The numbers that follow are not calculations or measurements: all are machine-learned estimates of what the specified method would give. Some random noise has been added.

Going by ML-HSE06 hybrid DFT, the stepwise interstitial binding energy for the Sn2V complex in diamond-cubic Ge (Fd-3m) after capturing tungsten at an interstitial site (remark: all defects neutral) should be about 2.76 eV.
Applied to Co on Ge's site next to interstitial F in diamond-cubic Ge (Fd-3m), ML-HSE06 hybrid DFT gives the binding energy E_b for neutral defects (isolated defects minus complex) as about 1.49 eV.
Using ML-HSE06 hybrid DFT, we find that the pairing energy (neutral pair from neutral constituents, isolated defects minus complex) for Na on Ge's site next to Pt on Si's site in zinc-blende SiGe (F-43m, an ordered alloy) is 1.9 eV.
For reference, the ML-HSE06 hybrid DFT binding energy (positive if they attract) (between neutral defects) for the (Fe$_\text{i}$–Fe$_\text{i}$) defect complex in zinc-blende SiGe (an ordered alloy) is 1.1 eV.
If ML-HSE06 hybrid DFT is used for O on Ge's site next to interstitial C in diamond-cubic Ge (Fd-3m), the resulting complex binding energy (neutral defects, > 0 is attractive) is 3.02 eV.
The ML-HSE06 hybrid DFT prediction for the overall cluster binding energy (all species neutral, positive when more stable than the fully separated parts) of a vacancy with one Se and two Zn on neighbouring lattice sites in α-Ge is 4.4 eV.
